ZnCoGe in P-62m, (10-13) surface
functional: ML-BEEF-vdW, on RPBE's structures
N adsorption energy (BEEF-vdW): 0.2 eV